GaN channel with an a-YNO3 dielectric / ML-r2SCAN with hybrid band edges (remark: a learned potential made the glass; this method failed a lab check) / conduction band offset (barrier for electrons): 1.51 eV
Co4PdAl (P-1) / ML-r2SCAN / plasma frequency ωp: 5.11 eV
t-ZrO2 (100) on a trigonal HfS2 (0001) substrate / ML-r2SCAN+rVV10 (remark: this method failed a lab check) / work of separation: 0.47 J/m2
amorphous Hf60Zr23Ta17 oxide / ML-r2SCAN+rVV10 (remark: a learned potential made the glass) / mass density ρm: 8.36 g cm⁻³